Surrogate-model predictions

| crystal | symmetry | case | method | result |
|---|---|---|---|---|
| α-Al2O3 | - | C at an Al site paired with a Sb_Al substitution | ML-predicted HSE06 | neutral complex dissociation energy 2.02 eV |
| 4H-SiC | P63mc | substitutional Zn on the Si site paired with Be occupying one Si site at nearest-neighbour distance | surrogate HSE06 | binding energy (positive if they attract) (Fermi level at mid-gap) -0.97 eV |